Estimates, from a fitted model

# ML-estimated band gap [eV]; ML-estimated thermal conductivity [W/(m K)]; ML-estimated Debye temperature θ_D [K]; ML-estimated elastic modulus [gigapascals]
KAlPdGeS₆ = 2.2 1.57 232 32.7
In₁.₉₂Ga₀.₀₈SiAg₂Se₆ = 1.8 0.58 183 41.9
Ca3LiRu2O9 = 1.1 2.68 479 141
In₂FeP₃O₁₂ = 3.0 4.04 487 125
InAuSe2 = 0.9 1.68 154 38.1
Cs₂Be₂Si₆S₁₅ = 4.2 1.27 273 37.2
RbCrTe3O8 = 2.7 1.18 260 57
Si₀.₀₂₆N₀.₁₉₃₂As₀.₇₇₂₈Sn₀.₀₀₈ = 1.4 3.13 253 53
RbCuF3 = 3.2 2.03 303 69
K₂Cu₂Sb₃NO₉ = 2.3 1.91 326 88
Cs₁.₉Rb₀.₁VAgS₄ = 1.8 0.69 159 20.3
NaSn₃P₃ = 1.4 2.17 239 47.6
ErHg₃S₄F = 2.2 0.61 175 54
LiErTiAg₄Se₆ = 1.0 0.393 186 48.2
Cu₀.₉Ag₁.₁ZnSnSe₄ = 1.0 1.36 214 55
Ba₄InLi₀.₁Ag₀.₉Se₆ = 2.3 0.60 196 54